These calculated values have been blurred a little, so none is exact

formula & symmetry & system & theory & remark & result \\
\hline
bixbyite In2O3 & Ia-3 & F on O's site next to interstitial H & approximate HSE06 & - & pair binding energy for neutral defects (positive if bound) -0.11 eV \\
diamond cubic silicon & Fd$\bar{3}$m & C–vacancy pair & approximate HSE06 & - & pair binding energy for (C$_{Si}$–V$_{Si}$)$^{-1}$ from C$_{Si}^{0}$ + V$_{Si}^{-1}$ (positive if bound) 0.3 eV \\
α-aluminum oxide & R$\bar{3}$c & substitutional Ga impurity at the Al site adjacent to a substitutional Mg impurity at the Al site & approximate HSE06 & - & pair binding energy for E$_{F}$ = E$_{v}$ + E$_{g}$/2 (positive if bound) 0.08 eV \\
monoclinic zirconium dioxide & P2$_{1}$/c & substitutional Ca impurity at the Zr site adjacent to a substitutional Si impurity at the Zr site & approximate HSE06 & the host may rearrange around Ca_Zr–Si_Zr(0); the host may rearrange around Ca_Zr(0) & pair binding energy for (Ca$_{Zr}$–Si$_{Zr}$)$^{0}$ from Ca$_{Zr}^{0}$ + Si$_{Zr}^{0}$ (positive if bound) 1.48 eV \\
monoclinic HfO2 & P21/c & Y on Hf's site next to Zr on Hf's site & approximate HSE06 & the host may rearrange around Y_Hf(+1) & pair binding energy for (Y$_{Hf}$–Zr$_{Hf}$)$^{+1}$ from Y$_{Hf}^{+1}$ + Zr$_{Hf}^{0}$ (positive if bound) -0.23 eV \\
beta-gallium(III) oxide & - & substitutional Ge impurity at the Ga site adjacent to the O self-interstitial & approximate HSE06 & - & pair binding energy for neutral defects (positive if bound) 1.39 eV \\
4H-silicon carbide & - & substitutional Cl impurity at the C site adjacent to interstitial N & approximate HSE06 & Cl_C–N_i(+2) is lower with its parts further apart; N_i can rearrange into a lower defect & pair binding energy for (Cl$_{C}$–N$_{i}$)$^{+2}$ from Cl$_{C}^{+2}$ + N$_{i}^{0}$ (positive if bound) 0.96 eV \\